Learned estimates of DFT results for known or invented materials (not calculations):

| formula | symmetry | method | enthalpy of formation [eV/atom] |
|---|---|---|---|
| Y-Cu-Ga compound Y3CuGa4 | Pmmn, no. 59 | ML-DFT-r2SCAN | -0.67 |
| Zr2Al5CN5 | Pmm2, no. 25 | ML-DFT-r2SCAN | -1.33 |
| gallium aluminum phosphide Ga26AlP27 | F-43m, no. 216 | ML-r2SCAN+rVV10 | -0.54 |
| La-Co-Ni-Ir compound La2CoNi2Ir | Cmm2, no. 35 | ML-DFT-r2SCAN | -0.33 |
| barium hafnium oxide Ba9Hf7O21 | P4/mmm, no. 123 | ML-DFT-r2SCAN | -3.39 |
| MgTlCrPt2Rh9 | P2_1/c, no. 14 | ML-r2SCAN+rVV10 | -0.14 |
| NiGaGe | I41/acd | ML-DFT-r2SCAN | -0.21 |
| cadmium beryllium oxide Cd2BeO3 | I2_12_12_1, no. 24 | ML-DFT-r2SCAN | -1.70 |